trigonal MgI2(0001)/orthorhombic Si2N2O(110) heterojunction
functional: ML-r2SCAN+rVV10 with HSE06 band edges
VBO (MgI2 − Si2N2O): 0.31 eV

zinc-blende ZnTe(110)/monoclinic ZrS3(001) heterojunction
functional: ML-r2SCAN+rVV10 with HSE06 band edges
VBO (ZnTe − ZrS3): 1.26 eV